# Values estimated by a neural network for materials that may not exist (not simulated directly)

| Formula | Space group | Case | Theory | Formation energy [eV] |
|---|---|---|---|---|
| rhombohedral MoTeO6 | R-3 | neutral vacancy on the O sublattice (VO), O-rich | ML-r²SCAN | 1.60 |
| rhombohedral TiTa5B12 | R-3m | neutral vacancy on the Ti sublattice (VTi), Ti-rich | ML-r²SCAN | 2.67 |
| Zr5TcZn4 | P4/mmm | neutral Tc vacancy, Tc-rich | ML-r²SCAN | 2.27 |
| tetragonal CdNiGa5 | P4/mmm | neutral vacancy on the Ni sublattice (VNi), Ni-rich | ML-r²SCAN | 1.16 |
| monoclinic C12H12N4 | Pc | neutral vacancy on the N sublattice (VN), N-rich | ML-r²SCAN | 1.63 |
| cubic KSrYWO6 | F-43m | neutral vacancy on the K sublattice (VK), K-rich | ML-r²SCAN | 4.70 |
| tetragonal TiGeSb | P4/nmm | neutral vacancy on the Ti sublattice (VTi), Ti-rich | ML-r2SCAN+rVV10 | 3.30 |
| tetragonal iron orthovanadate | I41/amd | neutral vacancy on the O sublattice (v_O), O-rich | ML-r²SCAN | 3.73 |
| cubic Sn6Pt7In16 | Fm-3m | neutral vacancy on the Sn sublattice (VSn), Sn-rich | ML-r²SCAN | 0.54 |
| trigonal InGe2GdTe5 | P3m1 | neutral vacancy on the Ge sublattice (VGe), Ge-rich | ML-r2SCAN+rVV10 | 0.65 |
| orthorhombic SrMnSiO5 | Cmce | neutral vacancy on the O sublattice (VO), O-rich | ML-r2SCAN+U | 2.01 |
| rhombohedral Mg6Zn4Si5Te20 | R3m | neutral vacancy on the Te sublattice (VTe), Te-rich | ML-r²SCAN | 1.12 |
| triclinic BaBiBS4 | P-1 | neutral vacancy on the Bi sublattice (VBi), Bi-rich | ML-r²SCAN | 2.78 |
| Rh10As4P | R-3m | neutral Rh vacancy, Rh-rich | ML-r²SCAN | 1.14 |
| FeGaO2 | Pna21 | neutral O vacancy, O-rich | ML-r²SCAN | 3.94 |
| orthorhombic GaW3 | Immm | neutral vacancy on the Ga sublattice (VGa), Ga-rich | ML-r²SCAN | 2.18 |
| Y10PdGa3 | P63/mmc | neutral Y vacancy, Y-rich | ML-r²SCAN | 1.31 |
| trigonal BaOsTeO6 | P312 | neutral vacancy on the Ba sublattice (VBa), Ba-rich | ML-r2SCAN+U | 7.83 |
| ZnSnO3 | Pnma | neutral Zn vacancy, Zn-rich | ML-r²SCAN | 6.54 |
| cubic YLu3O6 | Ia-3 | neutral vacancy on the Y sublattice (VY), Y-rich | ML-r²SCAN | 14.43 |
| Gd2Te4SO14 | P-1 | neutral O vacancy, O-rich | ML-r²SCAN | 2.75 |
| rhombohedral HfH2S | R3m | neutral vacancy on the Hf sublattice (VHf), Hf-rich | ML-r2SCAN+rVV10 | 5.58 |
| orthorhombic NaTi2N3 | Cmcm | neutral vacancy on the N sublattice (VN), N-rich | ML-r²SCAN | 2.32 |
| orthorhombic YCr2C2 | Fddd | neutral vacancy on the Cr sublattice (VCr), Cr-rich | ML-r²SCAN | 2.52 |
| tetragonal Pd3Pt3Ga2 | P-4m2 | neutral vacancy on the Ga sublattice (VGa), Ga-rich | ML-r²SCAN | 2.77 |
| rhombohedral ZnGe(SO4)3 | R3c | neutral vacancy on the O sublattice (VO), O-rich | ML-r²SCAN | 2.19 |
| orthorhombic La2Ag5Ni5 | Pmmm | neutral vacancy on the Ni sublattice (VNi), Ni-rich | ML-r²SCAN | 0.64 |
| tetragonal HfZnPN | P-4 | neutral vacancy on the N sublattice (VN), N-rich | ML-r²SCAN | 3.94 |
| cubic Mg3Si2Ge3MoO16 | I-43d | neutral vacancy on the Si sublattice (VSi), Si-rich | ML-r2SCAN+rVV10 | 12.87 |
| Ba2Si3O8 | P21/c | neutral O vacancy, O-rich | ML-r²SCAN | 5.65 |
| Ba2SrTeSe2O12 | P21/c | neutral Se vacancy, Se-rich | ML-r²SCAN | 5.74 |
| tetragonal BaAg2SnO4 | P4mm | neutral vacancy on the Ag sublattice (VAg), Ag-rich | ML-r²SCAN | 0.54 |